Output of a DFT surrogate (not calculations).

SnLa3N4 (#221) by ML-r2SCAN+rVV10 → resistivity times mean free path 26.4 ×10⁻¹⁶ Ω m²
Hg2RuF8 (#12) by ML-DFT (r2SCAN) → distance to the next conduction band of its spin 0.07 eV